Estimates, from a fitted model

# ML-estimated a-axis lattice constant [Å]; ML-estimated Debye temperature θ_D [K]; ML-estimated thermal conductivity [W/(m K)]; ML-estimated volume per atom V₀ [Å³]; ML-estimated formation enthalpy [eV/atom]
Sr2ZrO3F2 (#129) | 4.119 402 2.3 14.9 -3.82
CPt3 (#194) | 4.142 224 16 13.2 0.12
YbAgGa4 (#216) | 6.296 251 24 19.0 -0.37
MnCo0.04Cu0.96Sb (#216) | 6.37 263 3.3 18.9 -0.12
TaFe(EuO3)2 (#160) | 5.742 381 2.8 12.6 -3.03
Co0.78Sn0.22 (#225) | 5.432 345 27 12.7 -0.03
Cd13O (Fm-3c) | 11.07 170 31 21 -0.11
Sr3LiBiO6 (R-3c) | 8.66 353 1.4 14.5 -2.41
Zr0.25C0.75ClO0.43 (#166) | 10.39 182 2.0 23 -1.15
TaGaRuO6 (P42nm) | 4.551 513 5.0 10.8 -2.19
LiNb0.96Ta0.04In0.027O3 (#161) | 5.296 521 3.8 10.6 -2.78
CsSn2 (#227) | 9.58 138 1.2 40 -0.30
Hg6Br3O2 (Ia-3d) | 10.16 109 0.55 25 -0.47
Ba2Se2Cu3S2 (I4/mmm) | 4.240 234 1.2 22 -1.18
KLi5.98Na0.02BiO6 (#166) | 6.39 495 2.3 10.7 -1.86
Cr5Cu7Hg6 (#205) | 5.707 227 19 15.6 0.09
BaY4 (#194) | 5.037 183 5.1 38 -0.02
Fe2.41Al0.324Ho0.036O4 (#227) | 8.41 577 7.0 10.3 -1.94
Ga2HfZn (Pm-3m) | 3.795 340 53 16.5 -0.45
ScSF (#129) | 3.819 461 5.0 16.6 -3.08
AgV0.96Te0.04F6 (#116) | 5.713 200 0.9 14.2 -2.34
Na2Cl (#164) | 4.564 252 48 27 -1.35
In4CdBr6 (#128) | 9.03 134 0.41 31 -0.80
CoAgMnSn (#225) | 6.306 246 20 15.7 -0.08
La4Ni4Y (P42/nmc) | 8.03 167 4.1 24 -0.33
MgPtSm4 (#216) | 13.91 185 0.9 28 -0.54
HfCo2Ge (#225) | 5.989 359 17 13.5 -0.59
Sr2LaCoO6 (#87) | 5.827 372 1.9 13.7 -2.63
Ce9As5O5 (#85) | 5.961 276 2.2 23 -2.55
La4Sb5W2 (P-3m1) | 8.48 203 1.8 28 -0.83
PrFe3(AlO3)4 (#155) | 7.90 666 5.5 9.8 -2.81
YCu3(OH)6Br3 (P-3m1) | 6.94 289 2.2 12.8 -1.31